Approximate values from a learned model for possibly hypothetical materials (not calculations):

Tc₃Cr/a-HfO₂ was studied in ML-r2SCAN meta-GGA (remark: a learned potential made the glass; this method failed a lab check), where its metal gate effective work function equals 4.04 eV.
Within ML-r2SCAN meta-GGA, the Ag₄Ta₇SbF₄₈ (110) surface (space group P1) is found to have a surface formation energy of 0.13 J/m².
Within ML-r2SCAN meta-GGA, the oxygen–gadolinium anti-site defect pair in Gd₂IrO₅ (space group P2₁) (charge: 0) is found to have an antisite pair formation energy (nearby sites) of 6.90 eV.
rhenium(0001) on scheelite-type calcium tungstate (001) was studied in ML-r²SCAN+rVV10 with HSE06 band edges, where its Schottky barrier to the conduction band equals 1.38 eV.
A vacancy on the sulfur sublattice (V_S) in Pd₅OS₄ (space group I4̄m2) (at the allowed chemical potentials that minimize its formation energy) was studied in ML-r²SCAN with HSE06 band edges (remark: further charges may be stable), where its E_form (EF at midgap) equals 1.68 eV.
K₄TiGeSe₆ (space group Pca2₁) was studied in ML-rev-vdW-DF2, where its ΔHf equals -1.08 eV/atom.
Within ML-r2SCAN meta-GGA, CrPt/a-Al₂O₃ (remark: a learned potential made the glass; this method failed a lab check) is found to have a metal gate effective work function of 4.66 eV.
Within ML-r2SCAN meta-GGA, the TaTiNb₁₆VSn₂ (101̄1) surface (space group P6̄m2) is found to have a surface formation energy of 2.27 J/m².
Within ML-r2SCAN meta-GGA, AgThIn₄ (space group P4̄3m) is found to have a B0 of 68 GPa.
The (103) surface of Zr5TaRu6 (space group Immm) was studied in ML-RPBE, where its Ead of Cl using RPBE equals -2.23 eV.
A dilute Sb impurity in beta-calcium was studied in ML-r2SCAN meta-GGA, where its E_sol relative to the pure solute element equals -2.17 eV.
Within ML-r²SCAN+rVV10, C₁₆H₁₄Br₂N₂O₂ (space group Pm) is found to have a ΔHf of -0.10 eV/atom.